# Surrogate-model predictions for possibly hypothetical materials

AgAsGeSe in Pca2_1, no. 29
functional: ML-r²SCAN
modulus of rigidity: 20 GPa

Hf2N5Sc3 in I4/mmm, no. 139
functional: ML-r²SCAN+rVV10
modulus of rigidity: 192 GPa

Ba2InO6P in R3, no. 146
functional: ML-r²SCAN
modulus of rigidity: 52 GPa

Au8Ni6PPt4 in Cmmm, no. 65
functional: ML-r²SCAN
modulus of rigidity: 39 GPa